Machine-learning estimates, not calculations

compound; functional; work of separation [J m⁻²]
orthorhombic Ag2BaSnSe4(010) on a hexagonal Na3P(0001) substrate; ML-estimated r2SCAN+rVV10; 0.4
I4/mmm Bi2O2Se(101) on I4/mmm Dy2O2Te(101); ML-estimated r2SCAN+rVV10; 1.5